Estimated by a model fitted to DFT

InGaAs2 (P-4m2), Si atom at an interstitial site in the +4 charge state, ordered zinc-blende; estimated HSE06; energy barrier for diffusion (excluding formation): 1.51 eV
wurtzite GaN, nearest-neighbour pair of an empty Ga lattice site and an interstitial Li atom; surrogate HSE06; binding energy with the Fermi level at mid-gap: 2.52 eV